Neural-network predictions (not calculations).

Within ML-DFT-r2SCAN, AgBa5Hf5NbO18 (Pmmm) (remark: without LO-TO splitting) is found to have a maximum zone-center phonon frequency (no LO-TO splitting) of 836 1/cm.